compound; space group; theory; predicted VBM–CBM gap [eV]
Sn2Se; C2/m; ML-HSE06 hybrid DFT; 0.00
Ru3SI4Cl3; P3m1, No. 156; ML-HSE06 hybrid DFT; 0.94